Machine-learning estimates, not calculations

| crystal | system | theory | remark | ε(-1/-2) referenced to the valence band edge [eV] |
|---|---|---|---|---|
| α-Al2O3 | first-neighbour pair formed by one Co atom in an interstitial position and an extra F atom between lattice sites | ML-estimated HSE06 | shallow levels aren't counted | 7.5 |